Surrogate-model predictions

Q: What does estimated HSE06 give for Sn on Hf's site next to interstitial Fe in monoclinic HfO2 (space group P21/c) (remark: shallow levels aren't counted)?
A: The transition level above valence band (+3/+2) is 1.82 eV.